Estimated by a model fitted to DFT

We ran ML-estimated r2SCAN+rVV10 on Ba4Sb2O(001) [I4/mmm] with a TiAl(110) [P4/mmm] overlayer (remark: this method failed a lab check: work of separation) and found that its ideal work of separation is 0.85 J/m2.
We ran ML-estimated r2SCAN+rVV10 on TmIn3(110) [Pm-3m] with a FeCo(110) [Pm-3m] overlayer and found that its ideal work of separation is 2.63 J/m2.
When ZnS(10-10) [P63mc] with a Zr2Se(010) [Pnnm] overlayer is calculated with ML-estimated r2SCAN+rVV10 (remark: this method failed a lab check: work of separation), the ideal work of separation is 1.78 J/m2.
We ran ML-estimated r2SCAN+rVV10 on Pm-3m SrMg(110) on I4/mcm SrS2(001) (remark: this method failed a lab check: work of separation) and found that its ideal work of separation is 2.46 J/m2.
We ran ML-estimated r2SCAN+rVV10 on NdRhO3(100) [Pnma] with a CeO2(110) [Fm-3m] overlayer and found that its ideal work of separation is 1.85 J/m2.
When Sb(0001) [R-3m] with a MnAs(10-10) [P63/mmc] overlayer is calculated with ML-estimated r2SCAN+rVV10, the ideal work of separation is 0.59 J/m2.
We ran ML-estimated r2SCAN+rVV10 on P3121 BeF2(10-10) on R-3 ZnTiO3(0001) and found that its ideal work of separation is 1.05 J/m2.
We ran ML-estimated r2SCAN+rVV10 on Ta3Al2C(100) [P4132] with a Nb3Si2(100) [P4/mbm] overlayer and found that its ideal work of separation is 5.35 J/m2.